Surrogate-model predictions

| Crystal | Space group | Case | Functional | Remark | Result |
|---|---|---|---|---|---|
| 4H-carborundum | - | manganese diffusing interstitially, q = 0 | ML-DFT-r2SCAN | - | migration barrier 2.53 eV |
| monoclinic gallia | - | barium replacing gallium neighboring molybdenum replacing gallium (Ba_Ga–Mo_Ga) | ML-estimated DFT-HSE06 | - | binding energy E_b (energy cost of separating the pair) for Fermi level at the host's own trapped hole's level -0.4 eV |
| wurtzite AlN | P63mc | N on Al's site next to Si on N's site | ML-DFT-HSE06 | shallow levels aren't counted | E_c − ε(+4/+3) 5.14 eV |
| zinc-blende cadmium(II) telluride | F-43m, no. 216 | calcium replacing cadmium neighboring a vacancy on the tellurium sublattice (Ca_Cd–V_Te) | ML-estimated DFT-HSE06 | - | binding energy E_b (energy cost of separating the pair) for neutral pair from neutral constituents 0.36 eV |
| alpha-quartz silicon dioxide | P3221, no. 154 | vacancy on the silicon sublattice neighboring a hydrogen interstitial (V_Si–H_i) | ML-predicted DFT-HSE06 | - | binding energy E_b (energy cost of separating the pair) for E_F = E_v + E_g/2 3.93 eV |
| α-Al2O3 | R-3c | C on O's site next to interstitial O | ML-DFT-HSE06 | shallow levels aren't counted | ε(+4/+3) − E_v 1.75 eV |
| InP | F-43m | Bi migration by the interstitial mechanism, zinc-blende, charge +1 | surrogate DFT-r2SCAN | - | migration barrier 1.05 eV |
| monoclinic zirconium oxide | - | carbon replacing zirconium neighboring niobium replacing zirconium (C_Zr–Nb_Zr) | surrogate DFT-HSE06 | - | binding energy E_b (energy cost of separating the pair) for neutral pair from neutral constituents 0.31 eV |
| o-hafnium dioxide | Pca21, no. 29 | tellurium replacing oxygen neighboring tungsten replacing hafnium (Te_O–W_Hf) | surrogate DFT-HSE06 | shallow levels aren't counted | E_c − ε(0/-1) 1.5 eV |
| dicopper oxide | Pn-3m, no. 224 | arsenic replacing oxygen neighboring carbon replacing copper (As_O–C_Cu) | surrogate DFT-HSE06 | shallow levels aren't counted | ε(0/-1) − E_v 1.85 eV |
| ordered Hf0.5Zr0.5O2 | Pc, no. 7 | nitrogen replacing oxygen neighboring phosphorus replacing zirconium (N_O–P_Zr), ordered alloy structure | ML-predicted DFT-HSE06 | shallow levels aren't counted | ε(0/-2) − E_v 4.66 eV |
| rutile germanium oxide | P42/mnm, no. 136 | sodium replacing germanium neighboring a hydrogen interstitial (Na_Ge–H_i) | estimated DFT-HSE06 | - | binding energy E_b (energy cost of separating the pair) for neutral pair from neutral constituents 4.27 eV |